Output of a DFT surrogate (not first-principles results)

| crystal | functional | remark | W_sep (unrelaxed) [J m-2] |
|---|---|---|---|
| crystalline Zr3MoC4/a-HfO2 interface | ML-r²SCAN | a learned potential made the glass | 1.80 |
| W3Sr on amorphous ZrO2 | ML-r²SCAN | a learned potential made the glass | 2.54 |
| crystalline AuAg/a-Al2O3 interface | ML-r²SCAN | a learned potential made the glass | 0.49 |
| Ru3Mn/a-SiO2 interface | ML-r²SCAN | a learned potential made the glass | 0.94 |